A fitted model's guesses:

Compound	Space group	System	Theory	Remark	Result
CrTeS4 (2L)	-	-	ML-r2SCAN+rVV10	this method failed a lab check	work of adhesion (W_ad) 0.310 J m-2
84.4SiO2–8.1B2O3–7.5Al2O3 glass (mol%)	-	-	ML-r2SCAN+rVV10	a learned potential made the glass	formation energy relative to the pure elements -2.93 eV/atom
B7Cd4Cu5O20	C2/c, No. 15	-	ML-r2SCAN+U	without LO-TO splitting	highest Γ-point phonon frequency 1331 cm⁻¹
Hf2Sn	I4/mmm, No. 139	(001) surface plane	ML-DFT-r2SCAN	-	workfunction 3.68 eV
Zr (0001) bonded to HfGeO4 (112)	-	-	ML-r2SCAN+rVV10	this method failed a lab check	separation work 3.40 J m-2
amorphous Al39Si34Hf27 oxynitride with 20% N	-	-	ML-DFT-r2SCAN	a learned potential made the glass	static dielectric constant 10.3
Ca8O33Ra16Sr9	P-42m, No. 111	-	ML-r2SCAN+U	-	effective mass of holes 1.66 m0
amorphous Si83Zr17 oxynitride with 50% N	-	-	ML-r2SCAN+rVV10	a learned potential made the glass	elastic modulus 150 GPa
amorphous Ga9As15Te76	-	-	ML-r2SCAN+D3	a learned potential made the glass	predicted bandgap without tail states 0.92 eV
Sr2ZnSi2	C2/m	-	ML-DFT-r2SCAN	-	intrinsic resistivity at 300 K 80 μΩ·cm
BYNO	C2/m, No. 12	(20-1) surface plane	ML-DFT-r2SCAN	-	ionization potential 4.23 eV
Pm-3m RuAl (110) on top of R-3 ScCl3 (0001)	-	-	ML-r2SCAN+rVV10 with HSE06 band edges	this method failed a lab check	φ_Bn 0.90 eV
GeInN3Zn	P61, No. 169	-	ML-DFT-HSE06	-	predicted energy gap 2.01 eV
GeP2W	P-6m2, No. 187	(10-11) surface plane	ML-DFT-r2SCAN	-	workfunction 4.81 eV
ErZn12 on AlGaN2(000-1)	-	-	ML-DFT-r2SCAN	-	interface energy E_int 1.39 J m-2
NiTiV2	P4mm, No. 99	(001) surface plane	ML-DFT-r2SCAN	-	r²SCAN ΔE_ads(H) -0.94 eV
MnO8Zn7	Cm, No. 8	Mn_Zn + Zn_Mn antisite pair, charge: 0	ML-DFT-r2SCAN	-	energy required to interchange two atoms on nearby lattice sites 0.30 eV
Si0.49Y0.33La0.18O0.873N0.582 glass	-	-	an ML model of a learned potential	-	mass density ρ_m 4.47 g/cm³
As29Ge24Te43S4 glass	-	-	ML-r2SCAN+D3	a learned potential made the glass	predicted bandgap without tail states 1.06 eV
Au3Zn/InAlP2 (001) Schottky junction	-	-	ML-r2SCAN with HSE06 band edges	this method failed a lab check	φ_Bn 1.30 eV
BaNbO11TaV2	I-42m, No. 121	V–Ba antisite pair, charge: 0	ML-DFT-r2SCAN	-	energy required to interchange two atoms on nearby lattice sites 6.06 eV
AlAs/Al0.875Ga0.125As0.625Sb0.375 on GaAs(001)	-	-	ML-HSE06 with spin–orbit coupling	this method failed a lab check	valence band offset (AlAs relative to Al0.875Ga0.125As0.625Sb0.375) -0.79 eV
Rh solute in Ru at 850 K	-	-	ML-DFT-r2SCAN	-	grain-boundary segregation free energy ΔG_seg -0.18 eV
In2GeTe3	Imm2	(010) surface	ML-RPBE	-	RPBE-calculated hydrogen adsorption energy ΔE_H* 0.74 eV
monolayer BiOI on a Ti2CCl2 electrode	-	-	ML-r2SCAN+rVV10 with HSE06 band edges	this method failed a lab check	φ_Bn -0.04 eV
62.9BaO–14.3Al2O3–22.9SiO2 glass (mol%)	-	-	ML-r2SCAN+rVV10	a learned potential made the glass	elastic modulus 53 GPa
Pm-3n V3Si (110)/I4/mmm Ba3In2O6 (001) stack	-	-	ML-r2SCAN+rVV10	this method failed a lab check	ideal work of separation (W_sep) 2.47 J m-2
Ba6Hf9S26	Pm, No. 6	-	ML-r2SCAN+rVV10	without LO-TO splitting	highest Γ-point phonon frequency 476 cm⁻¹
Rh (001) bonded to NaCl (110)	-	-	ML-r2SCAN+rVV10	this method failed a lab check	separation work 0.79 J m-2
V (110) bonded to ZrSiO4 (100)	-	-	ML-r2SCAN+rVV10	this method failed a lab check	separation work 1.87 J m-2
Rb2USnSe4	Cmc21	-	ML-r2SCAN+rVV10	-	predicted energy gap 0.54 eV
Al3InO6	Pbcn, No. 60	K-for-O substitution	ML-r2SCAN with HSE06 band edges	further charges may be stable	(0/-) CTL above the VBM 4.23 eV